Machine-learning estimates, not calculations

Within surrogate r2SCAN+rVV10, R-3m YOF(0001) deposited on Cmcm DyCl3(021) is found to have a separation work of 0.35 J/m².

Pm-3m TbHg(100) deposited on P6_3/mcm Y5Ge3(10-10) was studied in surrogate r2SCAN+rVV10, where its separation work equals 2.44 J/m².

Pnma NiGe(101) deposited on Fm-3m ScS(100) was studied in surrogate r2SCAN+rVV10, where its separation work equals 1.63 J/m².

Within surrogate r2SCAN+rVV10, Fm-3m YB12(111) deposited on P6/mmm ScB2(10-11) is found to have a separation work of 4.51 J/m².

P63/mmc Re(0001) on Pmmn Cu3Sn(100) was studied in surrogate r2SCAN+rVV10, where its separation work equals 3.99 J/m².

Within surrogate r2SCAN+rVV10, Fm-3m La(111) on Pm-3m PrMg(111) is found to have a separation work of 1.72 J/m².

Within surrogate r2SCAN+rVV10, F-43m AlSb(110) deposited on P6_3/mmc Na3As(0001) is found to have a separation work of 0.39 J/m².

Within surrogate r2SCAN+rVV10, I4/mcm CuAl2(110) deposited on P4_2/mnm SnO2(101) (remark: this method failed a lab check: work of separation) is found to have a separation work of 3.57 J/m².